Estimated by a model fitted to DFT

{"formula": "polar orthorhombic hafnium dioxide", "sg": "Pca21", "case": "F-on-O substitution next to Cu at an interstitial site", "xc": "estimated DFT-HSE06", "binding energy of the complex for F_{O}¹⁻ + Cu_{i}¹⁻ ⇌ (F_{O}–Cu_{i})²⁻ (energy cost of separating the pair) [eV]": 1.07}
{"formula": "zinc blende Si0.5Ge0.5", "case": "Bi-on-Si substitution next to a Mg-on-Si substitution, an ordered alloy", "xc": "surrogate DFT-HSE06", "binding energy of the complex for Bi_{Si}¹⁺ + Mg_{Si}¹⁻ ⇌ (Bi_{Si}–Mg_{Si})⁰ (energy cost of separating the pair) [eV]": 0.36}
{"formula": "zinc blende ZnS", "sg": "F-43m", "case": "F at an interstitial site next to H at an interstitial site", "xc": "estimated DFT-HSE06", "binding energy of the complex for F_{i}¹⁻ + H_{i}¹⁺ ⇌ (F_{i}–H_{i})⁰ (energy cost of separating the pair) [eV]": 1.14}
{"formula": "rutile stannic oxide", "case": "Ca-on-Sn substitution next to a N-on-O substitution", "xc": "estimated DFT-HSE06", "binding energy of the complex for neutral defects (energy cost of separating the pair) [eV]": 1.64}
{"formula": "HfZrO4", "sg": "Pc", "case": "Sb on Zr's site next to Ta on Hf's site, an ordered alloy", "xc": "ML-predicted DFT-HSE06", "binding energy of the complex for Sb_{Zr}¹⁻ + Ta_{Hf}³⁻ ⇌ (Sb_{Zr}–Ta_{Hf})⁴⁻ (energy cost of separating the pair) [eV]": -0.04}
{"formula": "diamond cubic Si", "sg": "Fd-3m", "case": "C on Si's site next to interstitial Co", "xc": "ML-estimated DFT-HSE06", "binding energy of the complex for neutral defects (energy cost of separating the pair) [eV]": 0.08}
{"formula": "4H-SiC", "sg": "P63mc", "case": "Sb on Si's site next to interstitial O", "xc": "ML-predicted DFT-HSE06", "binding energy of the complex for Sb_{Si}¹⁺ + O_{i}²⁻ ⇌ (Sb_{Si}–O_{i})¹⁻ (energy cost of separating the pair) [eV]": 0.94}
{"formula": "zinc blende gallium antimonide", "case": "Hf-on-Ga substitution next to an O-on-Sb substitution", "xc": "ML-DFT-HSE06", "binding energy of the complex for Hf_{Ga}¹⁺ + O_{Sb}¹⁺ ⇌ (Hf_{Ga}–O_{Sb})²⁺ (energy cost of separating the pair) [eV]": 0.28}
{"formula": "hexagonal gallium(III) nitride", "case": "Be-on-Ga substitution next to an Y-on-Ga substitution", "xc": "ML-predicted DFT-HSE06", "binding energy of the complex for EF = Ev + Eg/2 (energy cost of separating the pair) [eV]": 0.2}
{"formula": "diamond-cubic germanium", "case": "Co at a substitutional site next to Se at a substitutional site", "xc": "estimated DFT-HSE06", "binding energy of the complex for neutral defects (energy cost of separating the pair) [eV]": 1.45}
{"formula": "quartz (silicon dioxide)", "sg": "P3221", "case": "Sn-on-Si substitution next to C at an interstitial site", "xc": "estimated DFT-HSE06", "binding energy of the complex for Sn_{Si}⁰ + C_{i}²⁺ ⇌ (Sn_{Si}–C_{i})²⁺ (energy cost of separating the pair) [eV]": 0.73}
{"formula": "cubic Sc2O3", "sg": "Ia-3", "case": "F on O's site next to In on Sc's site", "xc": "ML-DFT-HSE06", "binding energy of the complex for neutral defects (energy cost of separating the pair) [eV]": 0.44}